Neural-network predictions

With ML-r²SCAN shifted to the HSE06 gap, we obtain for Sr2CeUO6 (P21/c) an estimated E_onset − E_g of 0.356 eV.
With ML-r²SCAN+U+rVV10 shifted to the HSE06 gap, we obtain for monoclinic Br3MnNa (#12) an estimated E_onset − E_g of 0.235 eV.
With ML-r²SCAN shifted to the HSE06 gap, we obtain for rhombohedral As12Bi2Nb6NpO53Sr2 (#146) an estimated E_onset − E_g of 0.763 eV.
Calculations on tetragonal IrNbO6Zn (#102) with ML-r²SCAN shifted to the HSE06 gap yield an estimated E_onset − E_g of 0.063 eV.
With ML-r²SCAN shifted to the HSE06 gap + SOC, we obtain for orthorhombic GeIrLiSe3 (#62) an estimated E_onset − E_g of 0.220 eV.
With ML-r²SCAN+rVV10 shifted to the HSE06 gap, we obtain for orthorhombic Br4K2Sn (#73) an estimated E_onset − E_g of 0.088 eV.
Calculations on trigonal CsH6K2Rh (#164) with ML-r²SCAN shifted to the HSE06 gap yield an estimated E_onset − E_g of 0.225 eV.
With ML-r²SCAN+U shifted to the HSE06 gap, we obtain for triclinic CoMoO6S2 (#1) an estimated E_onset − E_g of 0.152 eV.
Calculations on monoclinic BiIrO6Sn (#15) with ML-r²SCAN shifted to the HSE06 gap yield an estimated E_onset − E_g of 0.049 eV.
Calculations on BiCu3O2(SeO3)2Gd (Pmmn) with ML-r²SCAN+rVV10 shifted to the HSE06 gap yield an estimated E_onset − E_g of 0.223 eV.
With ML-r²SCAN shifted to the HSE06 gap, we obtain for trigonal Si8C7ONH (#156) an estimated E_onset − E_g of 1.626 eV.
With ML-r²SCAN shifted to the HSE06 gap + SOC, we obtain for monoclinic AsBi3Te6 (#6) an estimated E_onset − E_g of 0.116 eV.